{"formula": "non-crystalline TiO₂-Bi₂O₃ (molar ratio 87:13)", "xc": "ML-DFT (r2SCAN)", "remark": "a learned potential made the glass", "low-frequency dielectric constant": 32.8}
{"formula": "non-crystalline Si₀.₅₁Y₀.₄₉O₀.₆₇N₀.₇₂", "xc": "ML-DFT (r2SCAN)", "remark": "a learned potential made the glass", "low-frequency dielectric constant": 14.5}
{"formula": "non-crystalline SiO₂-ZnO-CaO (molar ratio 68:22:10)", "xc": "ML-DFT (r2SCAN)", "remark": "a learned potential made the glass", "low-frequency dielectric constant": 6.09}
{"formula": "non-crystalline Hf₀.₇₃Si₀.₂₇O₁.₄₁N₀.₄", "xc": "ML-DFT (r2SCAN)", "remark": "a learned potential made the glass", "low-frequency dielectric constant": 16.2}
{"formula": "amorphous SiBCaZrON (21.2 at.% Si, 11.6 at.% B, 7.1 at.% Ca, 1.7 at.% Zr, 35.1 at.% O and 23.4 at.% N)", "xc": "ML-DFT (r2SCAN)", "remark": "a learned potential made the glass", "low-frequency dielectric constant": 7.6}
{"formula": "non-crystalline Ta₂O₅-WO₃-Bi₂O₃ (molar ratio 60.3:27.6:12.1)", "xc": "ML-DFT (r2SCAN)", "remark": "a learned potential made the glass", "low-frequency dielectric constant": 19.0}
{"formula": "non-crystalline La₂O₃-doped Y₂O₃ (24 mol% La₂O₃)", "xc": "ML-DFT (r2SCAN)", "remark": "a learned potential made the glass", "low-frequency dielectric constant": 20.0}
{"formula": "non-crystalline SiO₂-P₂O₅-WO₃ (molar ratio 61.7:23.5:14.8)", "xc": "ML-DFT (r2SCAN)", "remark": "a learned potential made the glass", "low-frequency dielectric constant": 5.08}
{"formula": "non-crystalline SiO₂-SrO-Al₂O₃ (molar ratio 55.1:32.6:12.4)", "xc": "ML-DFT (r2SCAN)", "remark": "a learned potential made the glass", "low-frequency dielectric constant": 7.6}
{"formula": "amorphous P53La26Sc21 oxynitride with 8% N", "xc": "ML-DFT (r2SCAN)", "remark": "a learned potential made the glass", "low-frequency dielectric constant": 11.8}
{"formula": "amorphous Si79Al13Co8 oxynitride with 16% N", "xc": "ML-DFT (r2SCAN)", "remark": "a learned potential made the glass", "low-frequency dielectric constant": 5.24}
{"formula": "amorphous Si79Y12Mg9 oxynitride with 45% N", "xc": "ML-DFT (r2SCAN)", "remark": "a learned potential made the glass", "low-frequency dielectric constant": 8.4}